* stack with a mixed oxide of radium (75%) and gallium (25%) between amorphous SiO$_{2}$ and amorphous HfO$_{2}$: ML-r2SCAN (remark: a learned potential made the glass; this method failed a lab check; the HfO2 is largely crystalline) threshold voltage shift -0.905 V
* bilayer TaFeTe4: ML-r²SCAN+rVV10 (remark: this method failed a lab check) ideal work of separation 0.360 J/m2
* cubic GeTe(100) deposited on tetragonal Zn$_{3}$P$_{2}$(001): ML-r²SCAN+rVV10 with HSE06 band edges VBO (GeTe relative to Zn$_{3}$P$_{2}$) 0.18 eV
* Pm-3m CsAu(110) on P-3m1 AgScO2(10-14), fit 2: ML-r²SCAN+rVV10 with HSE06 band edges VBO (CsAu relative to AgScO$_{2}$) 1.05 eV
* YRhGe in P-62m, hexagonal: ML-r²SCAN+D4 estimated energy gap 0.00 eV
* Ta$_{9}$Ir$_{8}$AuGa$_{2}$Si$_{7}$ in I-4m2, tetragonal: ML-r2SCAN estimated energy gap 0.81 eV
* KLiCrS2O10 in P2/m: ML-r2SCAN (remark: without LO-TO splitting) highest Γ-point phonon frequency 1247 cm⁻¹
* a-ZrO$_{2}$ covered by HfMn, with 7 interfacial O atoms per nm²: ML-r2SCAN (remark: a learned potential made the glass; this method failed a lab check) effective metal work function 3.67 eV
* Ni(111)/Ga-ended Ti$_{2}$GaC(0001) stack: ML-r²SCAN+rVV10 (remark: this method failed a lab check) work of separation W$_{sep}$ 3.97 J/m2
* In$_{0.8125}$Ga$_{0.1875}$As$_{0.6875}$Sb$_{0.3125}$–In$_{0.625}$Ga$_{0.375}$As$_{0.25}$P$_{0.75}$ heterointerface on a (001) GaAs substrate: ML-HSE06+SOC (remark: this method failed a lab check) CBO (In$_{0.625}$Ga$_{0.375}$As$_{0.25}$P$_{0.75}$ relative to In$_{0.8125}$Ga$_{0.1875}$As$_{0.6875}$Sb$_{0.3125}$) 0.34 eV
* amorphous N54Zr27P19 oxide: ML-r2SCAN (remark: a learned potential made the glass) static k value 10.1
* Lu2MgO4 in C2/m, (001) surface, from the bulk band edges: ML-HSE06 VBM depth below vacuum 7.03 eV
* Ni$_{6}$SnZn in P4mm, tetragonal: ML-r2SCAN shear modulus G 77 GPa
* amorphous Sc0.8Er0.2O1.5 on GaN: ML-r²SCAN with hybrid band edges (remark: a learned potential made the glass; this method failed a lab check; 4f levels left out) CBO (Sc$_{0.8}$Er$_{0.2}$O$_{1.5}$ relative to GaN) 1.64 eV
* GaAlO$_{3}$(0001) surface in R3c, rhombohedral: ML-r2SCAN surface energy γ 1.60 J/m2
* Ge$_{7}$In$_{19}$Sb$_{21}$Se$_{53}$ glass: ML-r²SCAN with HSE06's shift (remark: a learned potential made the glass; this method failed a lab check) estimated Tauc gap energy E$_{T}$ 0.88 eV